Estimates, from a fitted model

For each compound: ML-estimated bandgap [eV]; ML-estimated bulk modulus K [GPa]; ML-estimated thermal conductivity λ [W m⁻¹ K⁻¹]
SrFe₂Se₃ = 0.32, 35.6, 1.85
Na₀.₆Ag₀.₄Br = 3.66, 25.3, 0.73
CoAgSO = 1.15, 105, 4.61
Cs₂HgS₂ = 3.31, 15.7, 0.63
Na₆ZnO₄ = 3.40, 58, 3.85
Sn₀.₀₂Ge₀.₉₈O₂ = 4.62, 109, 28.1
Sr₂Cd₂SnS₂ = 1.17, 42.1, 0.87
K₀.₉₄Ag₀.₀₆Sb₅S₈ = 1.59, 25.8, 0.93
Ta2ZnPb3O9 = 3.50, 114, 1.31
Na2Si2Zn3Te8 = 1.85, 24.3, 0.94
Cd₀.₉Ba₀.₁Cr₂S₄ = 1.57, 95, 3.65
K₁.₂Rb₀.₈Ag₄S₃ = 1.40, 36.9, 0.373
Pb₀.₆₂Ag₀.₃₈Se = 0.36, 52, 0.51
RbGa₂.₄Er₀.₆P₆O₂₀ = 6.41, 49.8, 2.34
AgCdPS3 = 2.58, 41.2, 0.69
Tl₉BiSe₆ = 0.44, 27.7, 0.368